Estimates for ideal, clean interfaces

W(110) on CaCO3(10−14) (calcite structure) by surrogate r2SCAN+rVV10 (remark: this method failed a lab check: a work of adhesion's change between two substrates) → work of separation W_sep 0.9 J/m²
SrS(100) deposited on FeSi(110) by surrogate r2SCAN+rVV10 → work of separation W_sep 0.8 J/m²
I4/mcm Ta2B(101) on Pnma YScO3(001) by surrogate r2SCAN+rVV10 (remark: this method failed a lab check: work of separation) → work of separation W_sep 2.5 J/m²
Nb(110) deposited on Nb2C(0001) by surrogate r2SCAN+rVV10 (remark: this method has passed no lab check, and failed one on pairs that react) → work of separation W_sep 5.1 J/m²
MgCu2(111) deposited on FeAl3Si2(110) by surrogate r2SCAN+rVV10 → work of separation W_sep 3 J/m²
P63/mmc Pt2Si3(0001) on P63/mmc Ta3AlC2(0001) by surrogate r2SCAN+rVV10 → work of separation W_sep 4.1 J/m²
NiSi3P4(100) deposited on SrO(100) by surrogate r2SCAN+rVV10 → work of separation W_sep 0.4 J/m²
Pnma SrSnO3(101) on F-43m ZnSe(100) by surrogate r2SCAN+rVV10 → work of separation W_sep 1.1 J/m²
Pnma LaCrO3(110) on P42/m La2Pd2O5(110) by surrogate r2SCAN+rVV10 → work of separation W_sep 1.9 J/m²
Th2N2Te(101) deposited on Ge(111) by surrogate r2SCAN+rVV10 → work of separation W_sep 1.2 J/m²
HoS(100) deposited on Ti3InN(100) by surrogate r2SCAN+rVV10 → work of separation W_sep 1.9 J/m²
BaO(100) deposited on Na3OCl(100) by surrogate r2SCAN+rVV10 → work of separation W_sep 0.7 J/m²
ZrS(001) deposited on PtS(101) by surrogate r2SCAN+rVV10 (remark: this method failed a lab check: work of separation) → work of separation W_sep 1.8 J/m²
MgI2(0001) deposited on CaGe2O5(10-1) by surrogate r2SCAN+rVV10 → work of separation W_sep 0.3 J/m²
I4/mcm CuAl2(211) on Pnma Cr3C2(001) by surrogate r2SCAN+rVV10 → work of separation W_sep 3.7 J/m²
PtSn(10-10) deposited on VIr3(100) by surrogate r2SCAN+rVV10 → work of separation W_sep 3.2 J/m²
Fm-3m Co(100) on I4/mcm Zr2Ni(110) by surrogate r2SCAN+rVV10 → work of separation W_sep 4.3 J/m²
Zn(0001) deposited on LaAlO3(11−20) by surrogate r2SCAN+rVV10 (remark: this method failed a lab check: a work of adhesion's change between two substrates) → work of separation W_sep 0.8 J/m²
Bi2O2Se(101) deposited on CaCN2(01-12) by surrogate r2SCAN+rVV10 → work of separation W_sep 0.5 J/m²
P4/mmm TiAlN2(001) [rock salt (100)] on I4/mmm MoSi2(001) by surrogate r2SCAN+rVV10 → work of separation W_sep 2.5 J/m²
TiO(001) deposited on SrSn(001) by surrogate r2SCAN+rVV10 → work of separation W_sep 1.3 J/m²
I4/mmm La2BiO2(101) on Fd-3m TiW(111) [bcc (111)] by surrogate r2SCAN+rVV10 → work of separation W_sep 2.6 J/m²
BaF2(111) deposited on Bi2O3(010) by surrogate r2SCAN+rVV10 → work of separation W_sep 0.3 J/m²
Pm-3m SrHg(100) on Cmcm BaPd(010) by surrogate r2SCAN+rVV10 → work of separation W_sep 1.1 J/m²
Ta2AlC(0001) deposited on TeO3(0001) by surrogate r2SCAN+rVV10 (remark: this method failed a lab check: work of separation) → work of separation W_sep 7.1 J/m²
Ni3P(110) deposited on NbRu(101) by surrogate r2SCAN+rVV10 → work of separation W_sep 3.9 J/m²
Ca(110) deposited on BaTi2O5(10-1) by surrogate r2SCAN+rVV10 (remark: this method failed a lab check: work of separation) → work of separation W_sep 2.3 J/m²
Dy(0001) deposited on cubic HfO2(111) by surrogate r2SCAN+rVV10 (remark: this method failed a lab check: work of separation) → work of separation W_sep 2.1 J/m²
TiRe(110) deposited on Cs(111) by surrogate r2SCAN+rVV10 → work of separation W_sep 1.1 J/m²
Na(111) deposited on LiGa(111) by surrogate r2SCAN+rVV10 → work of separation W_sep 0.7 J/m²
ZnGa2Se4(100) deposited on MgIn2S4(100) by surrogate r2SCAN+rVV10 → work of separation W_sep 0.4 J/m²
Fddd RuGa2(001) on R-3c FeBO3(0001) by surrogate r2SCAN+rVV10 → work of separation W_sep 1.6 J/m²